Estimated by a model fitted to DFT

We ran ML-predicted HSE06 on a nearest-neighbor pair of a W vacancy and substitutional As on the W sublattice in bulk 2H-WSe2 and found that its binding energy of the pair in charge state -2 is 0.06 eV. When tin replacing an indium atom beside boron in place of one indium atom in bixbyite In2O3 (Ia-3) is calculated with ML-predicted HSE06, the neutral complex dissociation energy is 0.07 eV. We ran ML-predicted HSE06 on a nearest-neighbor pair of Ca on the La site and C substituting for O in rhombohedral perovskite LaAlO3 and found that its binding energy for E_F pinned at the valence band's top is 1.06 eV. We ran ML-HSE06 on the N_i-O_i pair in β-Ga2O3 and found that its binding energy of the neutral pair is 0.65 eV.